ML estimates for materials that may not exist

In2SiS3 [P-1], at 300 K / ML-r²SCAN+rVV10 / isotopically pure lattice thermal conductivity: 0.61 W/(m K)